Estimates for ideal, clean interfaces

- Bi(0001) on GaN(11−20) (wurtzite structure): ML-r2SCAN+rVV10 (remark: this method failed its lab check) work of interfacial separation per unit area 0.6 J/m^2
- Im-3m Mo(100) on P63/m LaBr3(11-20): ML-r2SCAN+rVV10 (remark: this method failed a lab check: work of separation) interface separation energy 0.9 J/m^2
- cubic BaSnO$_{3}$ (110) on top of hexagonal InGaO$_{3}$ (11$\bar{2}$0): ML-r2SCAN+rVV10 interface separation energy 1.8 J/m^2
- tetragonal MoO$_{2}$ (100) on top of tetragonal V$_{3}$B$_{2}$ (110): ML-r2SCAN+rVV10 interface separation energy 3.9 J/m^2
- I4/mcm Mo5Si3(110) on Pm-3m ScPt3(111): ML-r2SCAN+rVV10 interface separation energy 4.1 J/m^2
- tetragonal Zr$_{2}$Ni (101) on top of cubic CdF$_{2}$ (111): ML-r2SCAN+rVV10 (remark: this method failed a lab check: work of separation) interface separation energy 2.5 J/m^2
- hexagonal Mn$_{5}$Ge$_{3}$ (10$\bar{1}$0) on top of SiO$_{2}$ (001) (I$\bar{4}$2d): ML-r2SCAN+rVV10 (remark: this method failed a lab check: work of separation) interface separation energy 1.6 J/m^2
- trigonal Ta$_{2}$C (10$\bar{1}$0) on top of tetragonal NbPd$_{3}$ (001): ML-r2SCAN+rVV10 interface separation energy 5.7 J/m^2
- rock-salt ThSe (100) on top of monoclinic LaVO$_{4}$ (010): ML-r2SCAN+rVV10 (remark: this method failed a lab check: work of separation) interface separation energy 1 J/m^2
- orthorhombic Cr$_{3}$C$_{2}$ (001) on top of L12 HfIr$_{3}$ (100): ML-r2SCAN+rVV10 interface separation energy 6.4 J/m^2
- cubic NaBr (100) on top of rhombohedral AlF$_{3}$ (11$\bar{2}$0): ML-r2SCAN+rVV10 interface separation energy 0.4 J/m^2
- P6/mmm YSi2(10-10) on R-3m Sr2NBr(0001): ML-r2SCAN+rVV10 (remark: this method failed a lab check: work of separation) interface separation energy 0.3 J/m^2
- fcc Pt (111) on top of tetragonal Ta$_{2}$Ni (101): ML-r2SCAN+rVV10 interface separation energy 5.9 J/m^2
- P63/mmc Nb2AlC(10-10) on Im-3m Fe(110): ML-r2SCAN+rVV10 interface separation energy 2.7 J/m^2
- bcc Mo (111) on top of rhombohedral KYS$_{2}$ (10$\bar{1}$1): ML-r2SCAN+rVV10 (remark: this method failed a lab check: work of separation) interface separation energy 1.2 J/m^2
- tetragonal ZrSiSe (001) on top of tetragonal CuAu (001): ML-r2SCAN+rVV10 interface separation energy 1.4 J/m^2
- P63/mmc TiSe(10-10) on R-3m MoB2(10-14): ML-r2SCAN+rVV10 interface separation energy 1.9 J/m^2
- fcc Pd (110) on top of orthorhombic Cr$_{3}$C$_{2}$ (100): ML-r2SCAN+rVV10 interface separation energy 4.7 J/m^2
- hexagonal Na$_{3}$Sb (0001) on top of hexagonal Sc$_{2}$O$_{2}$S (0001): ML-r2SCAN+rVV10 interface separation energy 0.5 J/m^2
- P4/mmm MnAl(001) on Fm-3m VN(100): ML-r2SCAN+rVV10 interface separation energy 4.6 J/m^2
- hexagonal ScB$_{2}$ (10$\bar{1}$1) on top of rhombohedral CdCl$_{2}$ (0001): ML-r2SCAN+rVV10 (remark: this method failed a lab check: work of separation) interface separation energy 0.4 J/m^2
- film of cubic MgSe (100) on rhombohedral RbLaS2 (10-11): ML-r2SCAN+rVV10 interface separation energy 0.3 J/m^2
- L12 HfIr$_{3}$ (100) on top of cubic GaP (110): ML-r2SCAN+rVV10 (remark: this method failed a lab check: work of separation) interface separation energy 4.2 J/m^2
- cubic ScPd$_{3}$ (111) on top of Cu3Au-type PaIr$_{3}$ (110): ML-r2SCAN+rVV10 interface separation energy 3.9 J/m^2